Machine-learning estimates, not calculations

{"formula": "MoB2(10-11)/Fe3Al2Si4(021) stack", "xc": "ML-estimated r²SCAN+rVV10", "work of separation per unit area [J m⁻²]": 4.4}
{"formula": "Pt(111) on top of V-terminated A15-type V3Si(111)", "xc": "ML-estimated r²SCAN+rVV10", "remark": "this method has passed no lab check, and failed one on pairs that react", "interface separation energy [J m⁻²]": 5.3}
{"formula": "TaB(010)/Li(110) stack", "xc": "ML-estimated r²SCAN+rVV10", "work of separation per unit area [J m⁻²]": 2.4}
{"formula": "TaB(111)/TaAs2(20-1) stack", "xc": "ML-estimated r²SCAN+rVV10", "work of separation per unit area [J m⁻²]": 2.9}
{"formula": "In(101) on top of spinel-type MgGa2O4(001)", "xc": "ML-estimated r²SCAN+rVV10", "remark": "this method failed a lab check: a work of adhesion's change between two substrates", "interface separation energy [J m⁻²]": 0.5}
{"formula": "VNi3(101)/hexagonal C(0001) stack", "xc": "ML-estimated r²SCAN+rVV10", "work of separation per unit area [J m⁻²]": 1.5}
{"formula": "ZrN(100)/Nb4N5(001) stack", "xc": "ML-estimated r²SCAN+rVV10", "work of separation per unit area [J m⁻²]": 2.6}
{"formula": "Pa(110)/AlInN2(100) [wurtzite (11-20)] stack", "xc": "ML-estimated r²SCAN+rVV10", "remark": "this method failed a lab check: work of separation", "work of separation per unit area [J m⁻²]": 4.1}
{"formula": "MnPt(110)/KLaTe2(01-12) stack", "xc": "ML-estimated r²SCAN+rVV10", "remark": "this method failed a lab check: work of separation", "work of separation per unit area [J m⁻²]": 1.3}
{"formula": "Co(0001) on BaO-ended BaSnO3(001) (cubic perovskite structure)", "xc": "ML-estimated r²SCAN+rVV10", "remark": "this method failed a lab check: a work of adhesion's change between two substrates", "interface separation energy [J m⁻²]": 0.8}
{"formula": "Na2S(110)/ZrS3(001) stack", "xc": "ML-estimated r²SCAN+rVV10", "work of separation per unit area [J m⁻²]": 0.3}
{"formula": "BaS(100)/Ag2O(110) stack", "xc": "ML-estimated r²SCAN+rVV10", "work of separation per unit area [J m⁻²]": 1.2}